crystal; space group; theory; result
tetragonal SnAgSeS; P4mm, #99; ML-r2SCAN+rVV10; plasma energy ħω_p 4.7 eV
tetragonal La6Mn13Ga15Ge4Au2; I-4, #82; ML-r²SCAN; plasma energy ħω_p 1.6 eV
monoclinic Bi4Au2Rh; C2/m, #12; ML-r2SCAN+rVV10; plasma energy ħω_p 4.8 eV
tetragonal Sc2YLa2O4Se2; I4/mmm, #139; ML-r2SCAN, from the Fermi surface; ⟨ħω_p⟩ 2.3 eV